- tetragonal AgMg2AlTe4 (I-42m): ML-r2SCAN+rVV10 shear modulus 14.3 GPa
- RbCdCl3 (Pnma), Mn on Cd's site: ML-r2SCAN+rVV10 with HSE06 band edges (remark: further charges may be stable) transition level above valence band (+1/0) 1.39 eV
- monoclinic Ca2AsPb2Se2F7 (P2/c): ML-r2SCAN+rVV10 mean electron mass 0.58 m_e
- amorphous Ti51Nb41Bi8 oxide: ML-r2SCAN+rVV10 (remark: a learned potential made the glass) formation energy -2.98 eV/atom